Surrogate-model predictions

Within surrogate DFT-r2SCAN, interstitial vanadium diffusion in 4H-SiC in P63mc (neutral) is found to have a migration barrier of 2.8 eV. Within ML-predicted DFT-HSE06, V_Ga-mediated Fe_Ga diffusion in wurtzite GaN in P63mc (-4 charge state) is found to have a migration barrier of 2.11 eV. Within ML-DFT-HSE06, a C–Li defect pair (C_O–Li_Al) in alpha-Al2O3 in R-3c (remark: shallow levels aren't counted) is found to have an ε(+4/+5) − E_v of 0.39 eV. Within ML-estimated DFT-HSE06, an In–P defect pair (In_Si–P_Ge) in zinc-blende SiGe (an ordered alloy) is found to have a binding energy E_b (E_F = E_v + E_g/2, isolated defects minus complex) of 0.78 eV. A N–Be defect pair (N_O–Be_i) in monoclinic Ga2O3 was studied in ML-predicted DFT-HSE06, where its binding energy E_b (Fermi level at the host's own trapped hole's level, isolated defects minus complex) equals -3.02 eV. An As–Nb defect pair (As_O–Nb_Hf) in m-HfO2 was studied in estimated DFT-HSE06, where its binding energy E_b (As_O^+7 + Nb_Hf^+1 -> (As_O–Nb_Hf)^+8, isolated defects minus complex) equals -1.14 eV. A B–Ga defect pair (B_Mo–Ga_Mo) in 2H-MoS2 was studied in surrogate DFT-HSE06 (remark: shallow levels aren't counted), where its E_c − ε(-1/0) equals 1.12 eV. S migration by the vacancy mechanism in AlN in P63mc (wurtzite, on N's site, paired with a vacancy of N, charge -2) was studied in surrogate DFT-r2SCAN, where its migration barrier equals 5.05 eV. Within estimated DFT-HSE06, a Fe–F defect pair (Fe_Sn–F_i) in rutile SnO2 is found to have a binding energy E_b (E_F = E_v + E_g/2, isolated defects minus complex) of 0.24 eV. Ga on Ge's site next to Mn on Ge's site in diamond-cubic Ge in Fd-3m was studied in estimated DFT-HSE06 (remark: shallow levels aren't counted), where its ε(-1/0) − E_v equals 0.49 eV. Within surrogate DFT-HSE06, a Mg–Y defect pair (Mg_Zr–Y_Zr) in m-ZrO2 is found to have a binding energy E_b (Mg_Zr^-2 + Y_Zr^-1 -> (Mg_Zr–Y_Zr)^-3, isolated defects minus complex) of -0.25 eV. Within ML-estimated DFT-HSE06, a Mg–Na defect pair (Mg_Si–Na_i) in alpha-quartz SiO2 is found to have a binding energy E_b (neutral pair from neutral constituents, isolated defects minus complex) of 6.93 eV. A Re–Zn defect pair (Re_Ga–Zn_Ga) in zinc-blende GaSb in F-43m was studied in surrogate DFT-HSE06, where its binding energy E_b (Re_Ga^0 + Zn_Ga^-1 -> (Re_Ga–Zn_Ga)^-1, isolated defects minus complex) equals 0.05 eV. A Ge–vacancy defect pair (Ge_C–V_C) in cubic C in Fd-3m was studied in surrogate DFT-HSE06 (remark: shallow levels aren't counted), where its ε(-1/0) − E_v equals 1.85 eV. Within ML-predicted DFT-HSE06, an Al-on-Ti substitution next to a K-on-Ti substitution in anatase TiO2 in I41/amd, No. 141 (remark: shallow levels aren't counted) is found to have an ε(-1/0) − E_v of 1.27 eV. Fe_i migration in tetragonal SnO in P4/nmm (+1 charge state) was studied in ML-DFT-r2SCAN, where its migration barrier equals 0.55 eV. A Zn–F defect pair (Zn_Ga–F_i) in zinc-blende GaAs was studied in surrogate DFT-HSE06, where its binding energy E_b (Zn_Ga^-1 + F_i^-1 -> (Zn_Ga–F_i)^-2, isolated defects minus complex) equals -0.35 eV. Sn on Hf's site next to Zn on Si's site in HfSiO4 in I41/amd was studied in ML-predicted DFT-HSE06, where its binding energy E_b (neutral pair from neutral constituents, isolated defects minus complex) equals 0.34 eV. A Re–vacancy defect pair (Re_La–V_Al) in rhombohedral AlLaO3 in R-3c was studied in ML-DFT-HSE06, where its binding energy E_b (Re_La^+3 + V_Al^-3 -> (Re_La–V_Al)^0, isolated defects minus complex) equals 1.93 eV. An As–Y defect pair (As_O–Y_La) in hexagonal La2O3 was studied in estimated DFT-HSE06, where its binding energy E_b (As_O^-1 + Y_La^0 -> (As_O–Y_La)^-1, isolated defects minus complex) equals 0.36 eV. Within ML-DFT-HSE06, a Na–Ta defect pair (Na_Be–Ta_Be) in wurtzite BeO is found to have a binding energy E_b (Na_Be^-1 + Ta_Be^-1 -> (Na_Be–Ta_Be)^-2, isolated defects minus complex) of -0.08 eV. Within estimated DFT-HSE06, a Mg–Ta defect pair (Mg_B–Ta_B) in cubic BN in F-43m (remark: shallow levels aren't counted) is found to have an ε(0/+1) − E_v of 3.91 eV. A Fe–Ga defect pair (Fe_Hf–Ga_Hf) in monoclinic ZrHfO4 in Pc (an ordered alloy) was studied in estimated DFT-HSE06 (remark: shallow levels aren't counted), where its ε(0/+1) − E_v equals 0.71 eV. Within ML-DFT-HSE06, Fe on Si's site next to Hf on Si's site in beta-Si3N4 in P63/m (remark: shallow levels aren't counted) is found to have an E_c − ε(-2/-1) of 2.05 eV. Interstitial C adjacent to interstitial vanadium in zinc-blende InP was studied in ML-predicted DFT-HSE06, where its binding energy E_b (C_i^0 + vanadium_i^+2 -> (C_i–vanadium_i)^+2, isolated defects minus complex) equals 1.39 eV. A Na–W defect pair (Na_Ge–W_Ge) in hexagonal GeO2 was studied in ML-estimated DFT-HSE06, where its binding energy E_b (Na_Ge^-3 + W_Ge^0 -> (Na_Ge–W_Ge)^-3, isolated defects minus complex) equals 0.68 eV. Within ML-predicted DFT-HSE06, a F–C defect pair (F_Si–C_i) in Si-I is found to have a binding energy E_b (F_Si^-1 + C_i^0 -> (F_Si–C_i)^-1, isolated defects minus complex) of 3.28 eV. V_Zn-mediated Ge_Zn diffusion in wurtzite ZnO in P63mc (neutral) was studied in ML-DFT-r2SCAN, where its migration barrier equals 1.74 eV. A C–Mn defect pair (C_Se–Mn_i) in 2H-WSe2 in P63/mmc was studied in ML-DFT-HSE06 (remark: shallow levels aren't counted), where its ε(0/+1) − E_v equals 1.17 eV.